# ML estimates

Calculations on TiN(100)/1L-ZrS2 with ML-r2SCAN+rVV10 with HSE06 band edges (remark: this method failed a lab check) yield an n-type Schottky barrier height of 0.28 eV.
Calculations on CuZn(110)/1L-MoTe2 with ML-r2SCAN+rVV10 with HSE06 band edges (remark: this method failed a lab check) yield an n-type Schottky barrier height of 0.49 eV.
Calculations on RuAl(110)/1L-InSe with ML-r2SCAN+rVV10 with HSE06 band edges (remark: this method failed a lab check) yield an n-type Schottky barrier height of 0.84 eV.
With ML-r2SCAN+rVV10 with HSE06 band edges, we obtain for TiSe2/1L-BiOCl (remark: this method failed a lab check) an n-type Schottky barrier height of 0.79 eV.
With ML-r2SCAN+rVV10 with HSE06 band edges, we obtain for monolayer MoTe2 on PtTe2 (remark: this method failed a lab check) an n-type Schottky barrier height of 0.62 eV.
Calculations on monolayer PtTe2 on Mg(0001) with ML-r2SCAN+rVV10 with HSE06 band edges (remark: this method failed a lab check) yield an n-type Schottky barrier height of 0.85 eV.
With ML-r2SCAN+rVV10 with HSE06 band edges, we obtain for monolayer ZrSe3 on TiS2 (remark: this method failed a lab check) an n-type Schottky barrier height of 1.04 eV.
With ML-r2SCAN+rVV10 with HSE06 band edges, we obtain for As(01-12)/1L-GeS (remark: this method failed a lab check) an n-type Schottky barrier height of 1.30 eV.
With ML-r2SCAN+rVV10 with HSE06 band edges, we obtain for WSi2(110)/1L-BiOI (remark: this method failed a lab check) an n-type Schottky barrier height of -0.58 eV.
Calculations on Al(110)/1L-PtS2 with ML-r2SCAN+rVV10 with HSE06 band edges (remark: this method failed a lab check) yield an n-type Schottky barrier height of 0.97 eV.
With ML-r2SCAN+rVV10 with HSE06 band edges, we obtain for Zr(10-10)/1L-ZrS2 (remark: this method failed a lab check) an n-type Schottky barrier height of 0.61 eV.
With ML-r2SCAN+rVV10 with HSE06 band edges, we obtain for Co(10-10)/1L-PtS2 (remark: this method failed a lab check) an n-type Schottky barrier height of 1.31 eV.